monolayer Bi2Te3 on Au(111) was studied in ML-r2SCAN+rVV10, where its unrelaxed work of separation W_sep equals 0.75 J/m².